# Surrogate-model predictions (not simulated directly)

We ran ML-r²SCAN on a dilute Fe impurity in scandium (space group No. 229) and found that its heat of solution from its element is 0.59 eV.

We ran ML-r²SCAN on a dilute Nb impurity in palladium and found that its heat of solution from its element is -2.61 eV.